Rough figures, taken from calculations and perturbed at random

Task: estimate the approximate HSE06 result for Al replacing a Zr atom in HfZrO4 in Pc (an ordered alloy).
Answer: transition level below conduction band (0/-1) 4.86 eV

Q: What does approximate HSE06 give for the nearest-neighbour pair of C at a site normally held by O and the W_Hf substitutional defect in monoclinic HfO2 (remark: the host may rearrange around C_O–W_Hf(+7); C_O–W_Hf(+7) may not be converged; C_O–W_Hf(+5) has rearranged away from the named sites; C_O–W_Hf can rearrange into a lower defect)?
A: The CBM-referenced depth of ε(+7/+5) is 3.79 eV.

Q: What does approximate HSE06 give for Hf substituting for Al next to a Zr atom occupying an Al site in α-Al2O3?
A: The association energy for Hf_Al(0) + Zr_Al(0) → Hf_Al–Zr_Al(0) is 2.06 eV.

Q: What does approximate HSE06 give for a complex of one B atom in place of a host C atom and one O atom in place of a host C atom at nearest-neighbour separation in 3C-SiC?
A: The binding energy (positive if they attract) (between neutral defects) is 2 eV.